Compound, Theory, Remark, Result
"a-LaSiTiON (19.2 at.% La, 18.4 at.% Si, 2.4 at.% Ti, 39.6 at.% O and 20.4 at.% N)", ML-DFT (r2SCAN), a learned potential made the glass, estimated bandgap energy with band tails included 2.8 eV
amorphous Ge24Sb5Se71, ML-hybrid DFT (HSE06), a learned potential made the glass, estimated band gap excluding tail states 2.3 eV
"a-SiYLaON (30.2 at.% Si, 4.4 at.% Y, 1.8 at.% La, 51.5 at.% O and 12.1 at.% N)", ML-hybrid DFT (HSE06), a learned potential made the glass, estimated bandgap energy with band tails included 4.8 eV
amorphous silicon magnesium lanthanum oxide (Si0.77Mg0.13La0.1O1.82), ML-DFT (r2SCAN), a learned potential made the glass, estimated bandgap energy with band tails included 4.4 eV